Predictions of a model fitted to DFT for materials that may not exist (not first-principles results).

## Al3 In4 Sr2 in P-3m1
ML-DFT-r2SCAN results
rms Fermi velocity: 7.33 ×10⁵ m/s

## Ag2 Al2 Ca1 Zn1 in P-3m1
ML-DFT-r2SCAN results
rms Fermi velocity: 9.9 ×10⁵ m/s